crystal; space group; case; functional; remark; result
La3Hf4N3; P1, #1; -; ML-PBEsol; -; K0 102 GPa
Zn0.6875Cd0.3125Se–Al0.4375Ga0.5625As heterointerface on a (001) ZnSe substrate; -; -; ML-HSE06 + SOC; this method failed a lab check; conduction band offset (Al0.4375Ga0.5625As relative to Zn0.6875Cd0.3125Se) 0.64 eV
monolayer SnSe2 on ZrSiSe; -; -; ML-r²SCAN+rVV10 with HSE06 band edges; this method failed a lab check; φBn 0.21 eV
Cs2LiIn3F12; R-3m, #166; at 300 K; ML-r2SCAN; -; isotopically pure lattice thermal conductivity 0.95 W/m·K
In0.1875Ga0.8125As/Al0.25Ga0.75As0.0625P0.9375 on AlP0.5625Sb0.4375(001); -; -; ML-HSE06 + SOC; this method failed a lab check; valence band offset (In0.1875Ga0.8125As relative to Al0.25Ga0.75As0.0625P0.9375) 0.30 eV
non-crystalline Se0.72Sb0.21Ge0.07; -; -; ML-r²SCAN+rVV10; a learned potential made the glass; formation energy per atom -0.11 eV atom⁻¹
Rb3Y15Sc2FeTe16; I4/m, #87; -; ML-r²SCAN+rVV10; -; predicted Eg 0.00 eV
V2B2C; R-3m, #166; -; ML-r2SCAN; -; shear modulus 226 GPa
cubic La(100) deposited on monoclinic BiVO4(010); -; -; ML-r²SCAN+rVV10; this method failed a lab check; interfacial work of separation 3.03 J m-2
Cu3Ga on amorphous ZrO2; -; -; ML-r2SCAN; "a learned potential made the glass; this method failed a lab check"; effective metal work function 4.08 eV
bixbyite Dy2O3; -; Ca_Dy, in the growth that favours it most; ML-r²SCAN with HSE06 band edges; further charges may be stable; formation energy with the Fermi level at midgap -0.20 eV
Rh3CdAl2; P4/mmm, #123; -; ML-r2SCAN; -; ΔEf -0.87 eV atom⁻¹